Ba1 O6 Te1 Zr1 (P312, trigonal) was studied in ML-PBE0, where its static k value equals 11.5.
Nb1 O6 Sc1 Te1 (P4_2nm, tetragonal) was studied in ML-r²SCAN+U and HSE06, where its static k value equals 41.6.